# Estimates from a network trained on simulations for possibly hypothetical materials (not simulated directly)

Calculations on NaGeSbO₅ (C2/c, no. 15) with ML-r²SCAN+U and HSE06 yield an ion-clamped dielectric constant of 3.1. With ML-HSE06, we obtain for BiCoVO₅ (P-1, no. 2) an ion-clamped dielectric constant of 4.6. With ML-r²SCAN, we obtain for K3Y2(AsO4)3 (C2/c) a clamped-ion permittivity ε∞ computed with the r2SCAN functional of 2.9. With ML-r²SCAN and HSE06, we obtain for CuV(AsO₄)₂ (P2₁/m, no. 11) an ion-clamped dielectric constant of 3.8. Calculations on MgZnS2 (P3m1) with ML-r²SCAN yield an ion-clamped dielectric constant of 4.6. With ML-HSE06, we obtain for SbY₃O₆ (C2, no. 5) an ion-clamped dielectric constant of 4.1. With ML-HSE06, we obtain for Mn₂HgGeTe₂S₂ (C2, no. 5) an ion-clamped dielectric constant of 9. Calculations on MgCdSi2P4 (P21/c) with ML-r²SCAN yield a clamped-ion permittivity ε∞ computed with the r2SCAN functional of 9. Calculations on CuMnO₂ (P2₁/c, no. 14) with ML-HSE06 yield an ion-clamped dielectric constant of 5.9. With ML-HSE06, we obtain for MoAs₄O₁₂ (P-1, no. 2) an ion-clamped dielectric constant of 3.5. Calculations on SrBe₆ON₄ (P-1, no. 2) with ML-HSE06 yield an ion-clamped dielectric constant of 4.0. Calculations on C₁₇H₁₅IO₂S (P-1, no. 2) with ML-r²SCAN yield a clamped-ion permittivity ε∞ computed with the r2SCAN functional of 3.1. Calculations on RbClO4 (P21/c) with ML-r²SCANh yield an ion-clamped dielectric constant of 2.1. Calculations on Na₃BiSe₃ (P2₁3, no. 198) with ML-r²SCAN yield a clamped-ion permittivity ε∞ computed with the r2SCAN functional of 6.0. With ML-r²SCAN, we obtain for Y2Mn2O3S2 (I-4m2) an ion-clamped dielectric constant of 5.6. With ML-r²SCAN and r²SCAN+rVV10, we obtain for C₈H₁₆Au₂N₈Zn (C2/m, no. 12) an ion-clamped dielectric constant of 3.2.